| compound | symmetry | method | colour CIELAB (L*) |
|---|---|---|---|
| Zr₃RuS₆ | R3̄, #148 | ML-r2SCAN meta-GGA | 62.4 |